crystal & space group & system & method & remark & result \\
\hline
amorphous Al55Ga35La10 oxide & - & - & an ML model of a learned potential & - & dens. 3.86 g/cm3 \\
Ga8Mg16Ag7LiS32 & I-42m, No. 121 & - & ML-HSEsol & - & estimated Eg 3.29 eV \\
Tl3Rb5Te2O7 & Cc, No. 9 & Rb self-interstitial & ML-r2SCAN with HSE06 band edges & further charges may be stable & acceptor ionization energy (0/-1) 2.24 eV \\
1L GeS/CoSi2(111) interface & - & - & ML-r2SCAN+rVV10 with HSE06 band edges & this method failed a lab check & Schottky barrier height for electrons 1.29 eV \\